Estimates, from a fitted model

# ML-estimated index of refraction; ML-estimated static dielectric constant; ML-estimated shear modulus G [GPa]; ML-estimated band-gap energy [electron-volts]
AsH4CuCl3 = 1.82 5.7 7.6 3.28
Ca5Cl2O4 = 1.79 10.0 42.7 6.46
Ta3Al2GaO12 = 2.07 18.3 100 4.85
Ca2MgH4As2O10 = 1.68 9.0 43.5 5.55
Ca3Ga2H12O12 = 1.62 9.3 27.0 5.66
CuGeF6 = 1.46 5.3 24.1 4.23
Nb2Co3S8 = 3.33 20.3 30.1 0.68
Rb2Ni2(SO4)3 = 1.61 6.0 29.2 4.30
I4Zr = 2.43 6.9 6.7 2.38
CsGe2BO6 = 1.70 7.9 44.7 5.18
Rb2SeS4 = 2.07 7.3 8.0 2.24
Te2Mg(CN3)2 = 2.19 9.3 15.6 2.86
Mg2SnH2O5 = 1.77 10.4 70 4.83
Rb2Ca2Mo3O12 = 1.69 7.1 16.1 4.15
strontium arsenide = 3.08 16.1 20.4 1.17
Na6Se2BrO8F = 1.51 6.1 17.8 5.01
SnI1.3O0.7 = 2.63 17.8 10.5 2.03
WSO4 = 2.01 11.4 22.7 3.33
Ca12P6Ru2O7 = 2.59 14.9 47.8 1.43
Sr2ZnAs2 = 3.15 15.0 29.1 1.30
NbNSe = 3.75 24.2 49.4 0.97
Li2H4WO6 = 1.63 5.9 15.8 4.73
SnAs2O6 = 1.87 10.7 27.1 4.06
Ru7PtO16 = 1.25 15.4 98 0.56
cubic Al0.58AsGa0.42 (F-43m, #216) = 3.11 11.3 43.8 2.12
Pb0.8Cd0.2F2 = 1.76 25.3 23.6 5.41
CrNaO4Zr = 2.03 14.3 80 2.91
Cs2HgH4 = 1.78 8.9 6.2 3.83
Hg0.85Mg0.15S = 2.67 18.4 15.3 1.30
GaH3NI3 = 1.98 5.7 6.3 3.25
K2H4SO6 = 1.45 5.6 10.4 6.99
V2IrO7 = 2.28 13.0 34.9 0.89